These calculated values have been blurred a little, so none is exact

- tetragonal rutile O$_{2}$Sn, $\mathrm{In_{Sn}}$–$\mathrm{In_{Sn}}$ pair: approximate HSE06 trap level E$_{t}$ − E$_{v}$ (0/−) 0.76 eV
- monoclinic HfO$_{2}$ in P2$_{1}$/c, No. 14, $\mathrm{La_{Hf}}$ center: approximate HSE06 trap level E$_{t}$ − E$_{v}$ (0/−) 0.45 eV
- hexagonal La$_{2}$O$_{3}$, diffusion of interstitial W, doubly positive: approximate r2SCAN migration barrier in the (0 0 1) plane 2.2 eV
- HfZrO4 in Pc, La on Zr's site next to Sr on Hf's site, an ordered alloy: approximate HSE06 binding energy for $\mathrm{La_{Zr}}^{-}$ + $\mathrm{Sr_{Hf}}^{0}$ -> ($\mathrm{La_{Zr}}$-$\mathrm{Sr_{Hf}}$)$^{-}$ (positive = bound) 0.45 eV
- zinc-blende GeSi, $\mathrm{As_{Si}}$–$\mathrm{B_{Ge}}$ pair, an ordered alloy: approximate HSE06 binding energy for $\mathrm{As_{Si}}^{+}$ + $\mathrm{B_{Ge}}^{-}$ -> ($\mathrm{As_{Si}}$-$\mathrm{B_{Ge}}$)$^{0}$ (positive = bound) 0.25 eV
- ZnSe in F-43m, Pt migration by the interstitial mechanism, zinc-blende, charge 0: approximate HSE06 migration barrier for 3D diffusion 0.57 eV
- baddeleyite (O$_{2}$Zr), $\mathrm{Ga_{Zr}}$–$\mathrm{F_{i}}$ pair: approximate HSE06 (remark: F_i can rearrange into a lower defect) binding energy for E$_{F}$ at midgap (positive = bound) 0.45 eV
- cuprite Cu$_{2}$O, diffusion of interstitial P, singly positive: approximate HSE06 (remark: At the highest saddle the closed shell isn't the lowest electronic state) migration barrier for 3D diffusion 1.26 eV
- zircon-type HfO$_{4}$Si, $\mathrm{v_{Hf}}$ center: approximate HSE06 (remark: v_Hf(-4) may not be converged) trap level E$_{t}$ − E$_{v}$ (2−/4−) 2.28 eV
- wurtzite GaN in P63mc, Ca on Ga's site next to F on N's site: approximate HSE06 binding energy for $\mathrm{Ca_{Ga}}^{-}$ + $\mathrm{F_{N}}^{0}$ -> ($\mathrm{Ca_{Ga}}$-$\mathrm{F_{N}}$)$^{-}$ (positive = bound) 1.31 eV
- InGaZnO4 in P2/m, Ga on Zn's site next to Li on Zn's site, an ordered alloy: approximate HSE06 binding energy for $\mathrm{Ga_{Zn}}^{+}$ + $\mathrm{Li_{Zn}}^{0}$ -> ($\mathrm{Ga_{Zn}}$-$\mathrm{Li_{Zn}}$)$^{+}$ (positive = bound) 0.19 eV
- alpha-Al$_{2}$O$_{3}$, $\mathrm{N_{O}}$–$\mathrm{v_{Al}}$ pair: approximate HSE06 (remark: N_O–v_Al can rearrange into a lower defect; v_Al can rearrange into a lower defect) binding energy for $\mathrm{N_{O}}^{0}$ + $\mathrm{v_{Al}}^{3-}$ -> ($\mathrm{N_{O}}$-$\mathrm{v_{Al}}$)$^{3-}$ (positive = bound) 0.61 eV
- cubic O$_{3}$Sc$_{2}$ in Ia-3, No. 206, $\mathrm{Al_{Sc}}$–$\mathrm{v_{Sc}}$ pair: approximate HSE06 trap level E$_{t}$ − E$_{v}$ (0/3−) 1.53 eV
- beta-Ga2O3 in C2/m, Al on Ga's site next to interstitial O: approximate HSE06 binding energy for E$_{F}$ at the CBM (positive = bound) -0.01 eV
- orthorhombic F$_{3}$Y, diffusion of interstitial N, triply negative: approximate HSE06 (remark: r2SCAN's barrier changed by +0.31 eV from the smaller supercell to the larger, so it may not be converged in the cell's size) migration energy barrier along the [0 0 1] direction 1.53 eV
- α-quartz GeO$_{2}$ in P3$_{1}$21, No. 152, $\mathrm{Si_{Ge}}$–$\mathrm{v_{O}}$ pair: approximate HSE06 binding energy for E$_{F}$ at the CBM (positive = bound) -0.91 eV